Surrogate-model predictions for known or invented materials (not first-principles results):

LaIrMoN (space group P-42m) / ML-r2SCAN meta-GGA / wavelength of the dip in R(λ): 554 nm